Machine-learning estimates, not calculations

olivine-type Ca2GeO4(101) covered by monoclinic V2O5(001) by estimated r²SCAN+rVV10 → interfacial work of separation 0.63 J/m2